This document contains no calculations or measurements, only machine-learned estimates of what each named method would give. Some random noise has been added.

When the vacancy–Ga complex (V_F–Ga_Ca) in cubic calcium fluoride (CaF2) (Fm-3m, No. 225) is treated with surrogate HSE, the binding energy (positive if they attract) (between neutral defects) is -0.13 eV.
For the energy of segregation (dopant at the optimal interface site minus dopant in the semiconductor) for a single Sn atom replacing Si at the boundary between Si(100) and a film of K (remark: an idealized interface), the surrogate r²SCAN value is -1.00 eV.
When Rh(111) on SiO2(111) (α-cristobalite structure) with 1.2e15 atoms/cm² of B where the two meet (remark: this method failed a lab check: a work of adhesion's change between two substrates) is treated with surrogate r²SCAN+rVV10, the relaxed separation work (lower of the values for leaving the impurity on the film or on the substrate) is 1.5 J m-2.
Question: For P on Si's site next to interstitial Fe in diamond cubic Si (Fd-3m), what is the binding energy (energy released on pairing) for neutral defects in surrogate HSE? Answer: 0.4 eV.
For a system consisting of one S atom in an interstitial position attached to a cluster of one As substituted next to a vacancy in Si-I, the surrogate HSE attachment energy (one extra neutral interstitial joining a neutral cluster, positive if bound) is 4.6 eV.
For Se at a site normally held by Ge at the interface of Ir2Si on Ge(100) (remark: an idealized interface), surrogate r²SCAN gives the bulk-to-interface segregation energy as -2.2 eV.
For the complex formed by substitutional Al and substitutional Sr (AlGe–SrGe) in diamond-cubic germanium, we find the surrogate HSE binding energy (positive if they attract) (between neutral defects) to be 0.8 eV.
If surrogate HSE is used for Ni_Hf–Nb_Hf in orthorhombic hafnium(IV) oxide (Pca21), the resulting binding energy E_b (positive if bound) for neutral pair from neutral constituents is 4.4 eV.
Entry for a tellurium–scandium defect pair (Te_N–Scᵢ) in β-N₄Si₃ (P6₃/m): surrogate HSE association energy (neutral defects, positive = bound) = about -0.5 eV.
In this work, the work of separation (relaxed, with the impurity staying on whichever surface gives the lower energy) for B-terminated NbB2(0001) (aluminium diboride structure) covered first with N at a coverage of 1.00 ML and then with Cd(0001) (remark: this method has passed no lab check, and failed one on pairs that react) at the surrogate r²SCAN+rVV10 level is 1.02 J m-2.
Using surrogate r²SCAN, we find that the segregation energy (minimum dopant energy over interface sites minus its energy within the semiconductor) for the Er3Si5/Ge(100) heterointerface hosting Bi occupying one Ge site (remark: an idealized interface) is -1.58 eV.
In the case of the complex formed by a C atom occupying a S lattice site and a Pd atom occupying a Mo lattice site (CS–PdMo) in 2H-MoS₂ (P6₃/mmc, hexagonal), the E_b for neutral pair from neutral constituents (> 0 is attractive) from surrogate HSE is 1.5 eV.
